Estimated by a model fitted to DFT

When P on Ga's site next to a vacancy of As in zinc-blende GaAs in F-43m is calculated with ML-predicted HSE06, the binding energy (positive if they attract) (P_Ga(0) + v_As(-1) → P_Ga–v_As(-1)) is 1.29 eV.
When a native O interstitial neighboring B on the Si site (O_i–B_Si) in α-quartz SiO2 in P3221, #154 is calculated with estimated HSE06, the binding energy (positive if they attract) (Fermi level at the conduction band's bottom) is -1.65 eV.
We ran ML-estimated HSE06 on Hf on the Zr site neighboring Cl on the O site (Hf_Zr–Cl_O) in monoclinic ZrO2 (remark: shallow levels aren't counted) and found that its transition level above valence band (+1/0) is 4.77 eV.
We ran ML-HSE06 on Sn on the Ga site neighboring K on the In site (Sn_Ga–K_In) in monoclinic InGaZnO4 in P2/m, #10 (an ordered alloy) (remark: shallow levels aren't counted) and found that its transition level above valence band (+2/+1) is 0.05 eV.